1. RbScO2(001) slab (P4/nmm, #129): ML-r²SCAN+rVV10 ionization energy 3.38 eV
2. monolayer GaTe on As(01-12): ML-r²SCAN+rVV10 with HSE06 band edges (remark: this method failed a lab check) n-type Schottky barrier 0.82 eV
3. HfSnO4 (Cm, #8): ML-r2SCAN static dielectric constant κ 15.6
4. Ga(PO3)3 (P2_1/c, #14): ML-HSE06 predicted electronic band gap 7.35 eV
5. Ta2MoSi (P4_2/nbc, #133): ML-r2SCAN enthalpy of formation -0.42 eV atom⁻¹
6. KSbO2(010) slab (C2/c, #15): ML-r2SCAN ionization energy 4.03 eV
7. SrGdIn3O7 (R3m, #160): ML-r2SCAN shear modulus 46.4 GPa
8. Ti-B-Zr-O glass (cation ratio Ti:B:Zr = 45:44:11): ML-r2SCAN (remark: a learned potential made the glass) εs 14.4
9. Sr3WN4 (C2/c, #15), neutral N vacancy, nitrogen-rich environment: ML-r2SCAN E_form 3.24 eV
10. Li2LaYF8 (I-4m2, #119): ML-r2SCAN effective mass (holes) 6.3 m_e
11. boron monosulfide(11-20) slab (P-3m1, #164), from the bulk band edges: ML-HSE06 ionization energy 5.95 eV
12. Pm-3m CsBr(100) on Immm Sr2PdO3(001): ML-r²SCAN+rVV10 with HSE06 band edges valence band step from Sr2PdO3 to CsBr -2.72 eV
13. a-SiO2/a-HfO2 heterostructure with a ternary oxide interlayer of 50 cation% Sr and 50 cation% U: ML-r2SCAN (remark: a learned potential made the glass; this method failed a lab check; the HfO2 is largely crystalline) Vth change -0.481 V
14. Ta-Si-Ge-As glass (26 at.% Si, 24 at.% Ge and 7 at.% As, balance Ta): ML-r²SCAN+rVV10 (remark: a learned potential made the glass) dens. 10.59 g/cc
15. Ra3Sc2O5S (P4/mmm, #123), interstitial Ra diffusion, ion charge: 2, path: the easiest: ML-r²SCAN on a learned potential's paths activation barrier for hopping 0.18 eV
16. SrHgS2 (C2, #5): ML-r²SCAN+rVV10 (remark: without LO-TO splitting) highest Γ-point phonon frequency 357 cm-1
17. Mg2Zr7O16(01-12) slab (R-3, #148), from the bulk band edges: ML-r2SCAN ionization energy 6.84 eV
18. Cu(001) coating on Zr-terminated SrZrO3(101): ML-r²SCAN+rVV10 with HSE06 band edges n-type Schottky barrier 1.90 eV
19. Co2MnSn(110) slab (I4_122, #98): ML-r2SCAN WF 4.32 eV
20. glassy Mo-Zr (16 at.% Zr, balance Mo): ML-r2SCAN (remark: a learned potential made the glass) dens. 9.25 g/cc
21. AsTe3 (P321, #150): ML-r²SCAN+rVV10 effective mass (holes) 0.42 m_e
22. Rb3BaCuP2 (P-1): ML-r²SCAN+rVV10, quasi-harmonic to first order αV/3 at 300 K (r2SCAN) 23.1 10⁻⁶/K
23. MnPd8Ga2 (C2/m, #12): ML-r2SCAN bulk elastic modulus 160 GPa
24. manganese ferrite (R-3, #148), T/K = 300: ML-r2SCAN lattice thermal conductivity without isotope scattering 8.2 W m-1 K-1
25. MgMoNi6 (Pmm2, #25): ML-r2SCAN plasma frequency ωp 2.65 eV
26. Hf-Ca-O glass (cation ratio Hf:Ca = 61:39): ML-r²SCAN with HSE06's shift (remark: a learned potential made the glass; this method failed a lab check) predicted Tauc optical gap 5.56 eV
27. Mg3InAs3O11 (C2, #5): ML-HSE06 ε_inf 3.11
28. zinc tin antimonide (I-42d, #122), Zn vacancy: ML-r²SCAN with HSE06 band edges (remark: further charges may be stable) (+/0) charge transition level above the VBM 0.01 eV
29. Pbam Y4C5(010)/Cmc2_1 Rb2Se3(010) Schottky contact: ML-r²SCAN+rVV10 with HSE06 band edges (remark: this method failed a lab check) n-type Schottky barrier 0.23 eV
30. Si-Sc-Nb-Sn-O glass (cation ratio Si:Sc:Nb:Sn = 33:24:22:21): ML-r2SCAN (remark: a learned potential made the glass) εs 11.9
31. In0.375Al0.625Sb/AlSb on In0.75Al0.25Sb(001): ML-HSE06 + SOC (remark: this method failed a lab check) valence band step from AlSb to In0.375Al0.625Sb 0.07 eV
32. Sc2SSe (R-3m): ML-r2SCAN plasma frequency ωp 4.00 eV